At the ML-r2SCAN with HSE06's shift level, a-Y18.6Si13.1Zr4.7O63.6 (remark: a learned potential made the glass; this method failed a lab check) shows an estimated Tauc-plot optical bandgap of 5.7 eV.
At the ML-r2SCAN with HSE06's shift level, a-Al35.4Mg5.8O58.8 (remark: a learned potential made the glass; this method failed a lab check) shows an estimated Tauc-plot optical bandgap of 5.3 eV.